Estimates for ideal, clean interfaces

Compound	Theory	Remark	Work of separation [J/m²]
Ga2O3(010) (β-gallia structure) with a Li(110) overlayer	ML-predicted r2SCAN+rVV10	this method failed a lab check: a work of adhesion's change between two substrates	3.06
hexagonal Nb2AlC(0001) on a cubic ZrMo2(111) substrate	ML-predicted r2SCAN+rVV10	-	5.94
Rh(111) on N-ended Ta2N(0001) (ε-Fe2N structure)	ML-predicted r2SCAN+rVV10	this method has passed no lab check, and failed one on pairs that react	2.85
cubic Ni3Ge(111) on a rhombohedral MgTiO3(0001) substrate	ML-predicted r2SCAN+rVV10	this method failed a lab check: work of separation	0.81
cubic NaF(100) on an orthorhombic SrSnO3(001) substrate	ML-predicted r2SCAN+rVV10	-	0.64
Pnma Fe3C(010) on P63/mmc TaS2(0001)	ML-predicted r2SCAN+rVV10	-	2.3
R-3m SrSn2As2(0001) on Fm-3m DyH2(110)	ML-predicted r2SCAN+rVV10	-	0.78
monoclinic Co2Al9(011) on a cubic NdZn(110) substrate	ML-predicted r2SCAN+rVV10	-	2.37
orthorhombic Ni3B(001) on a tetragonal Zr3GeO8(001) substrate	ML-predicted r2SCAN+rVV10	this method failed a lab check: work of separation	1.67
hexagonal Mg(10-10) on a cubic K2S(111) substrate	ML-predicted r2SCAN+rVV10	this method failed a lab check: work of separation	0.39
Pnnm CrB4(100) on P63/m Si3N4(10-10)	ML-predicted r2SCAN+rVV10	this method failed a lab check: work of separation	3.4
orthorhombic WTe2(001) on a tetragonal TaP(101) substrate	ML-predicted r2SCAN+rVV10	-	0.68
Cmcm Nb2B3(010) on Pm-3n Mo3Si(111)	ML-predicted r2SCAN+rVV10	-	5.31
Im-3m V(110) on C2/c SrGeO3(10-1)	ML-predicted r2SCAN+rVV10	this method failed a lab check: work of separation	2.41
hexagonal Ti2InN(0001) on a cubic HoTe(100) substrate	ML-predicted r2SCAN+rVV10	-	2.33
W(110) [Im-3m] on a trigonal ZrS2(0001) substrate	ML-predicted r2SCAN+rVV10	this method failed a lab check: work of separation	1.81
orthorhombic PtGe2(110) on a hexagonal NaO(10-10) substrate	ML-predicted r2SCAN+rVV10	this method failed a lab check: work of separation	0.98
tetragonal Nb3Si(100) on a tetragonal CaMoO4(001) substrate	ML-predicted r2SCAN+rVV10	this method failed a lab check: work of separation	1.78
Co(0001) on Al-ended AlB2(0001) (aluminium diboride structure)	ML-predicted r2SCAN+rVV10	this method has passed no lab check, and failed one on pairs that react	4.36
cubic CsPbF3(100) on a cubic Ca3SnO(100) substrate	ML-predicted r2SCAN+rVV10	-	0.76
orthorhombic PtGe2(010) on a cubic YAg(110) substrate	ML-predicted r2SCAN+rVV10	-	2.47
I4/mmm WSi2(001) on P4/mmm TiAl(001)	ML-predicted r2SCAN+rVV10	-	5.03
hexagonal Hf5Ge3(10-10) on a cubic TiIr3(110) substrate	ML-predicted r2SCAN+rVV10	-	5.65
cubic NbC(100) on a rhombohedral Sb(01-15) substrate	ML-predicted r2SCAN+rVV10	-	0.67
Fd-3m YIr2(100) on I41/a SrMoO4(001)	ML-predicted r2SCAN+rVV10	this method failed a lab check: work of separation	1.75
Fm-3m Pb(111) on I4/m Nb5Se4(110)	ML-predicted r2SCAN+rVV10	-	0.83
orthorhombic TiSi(210) on a cubic MgTe2(100) substrate	ML-predicted r2SCAN+rVV10	this method failed a lab check: work of separation	0.97
P21/c MoO2(010) on P63/mmc Na3P(0001)	ML-predicted r2SCAN+rVV10	this method failed a lab check: work of separation	0.91
Ga(010) on RuB2(110) (ruthenium diboride structure)	ML-predicted r2SCAN+rVV10	this method has passed no lab check, and failed one on pairs that react	2.44
cubic Co(111) on a tetragonal Zr5Te4(100) substrate	ML-predicted r2SCAN+rVV10	-	1.9
orthorhombic LaCrO3(100) on an orthorhombic CaSnO3(001) substrate	ML-predicted r2SCAN+rVV10	-	3.25
trigonal NiTe2(0001) on a hexagonal Sc5Si3(0001) substrate	ML-predicted r2SCAN+rVV10	-	2.26